Calculated results with some random noise added

Task: estimate the approximate HSE06 result for Zr in place of one Hf atom beside a F atom occupying an O site in monoclinic HfO2 in P21/c.
Answer: reaction energy gain for F_O(0) + Zr_Hf(-1) → F_O–Zr_Hf(-1) 0.2 eV

Q: What does approximate HSE06 give for the Al vacancy directly beside the Si-on-Al substitution in α-Al2O3 (remark: Si_Al–v_Al can rearrange into a lower defect; v_Al can rearrange into a lower defect)?
A: The binding energy with the Fermi level at mid-gap is 1.77 eV.

Q: What does approximate HSE06 give for the 1NN complex of substitutional C on the Si site with the Sb_Si substitutional defect in diamond cubic Si in Fd-3m?
A: The neutral binding energy is -0.09 eV.

Q: What does approximate HSE06 give for the nearest-neighbour pair of an empty C lattice site and Si on the C sublattice in 4H-SiC (remark: Si_C–v_C can rearrange into a lower defect)?
A: The binding energy (positive if they attract) (between neutral defects) is 1.16 eV.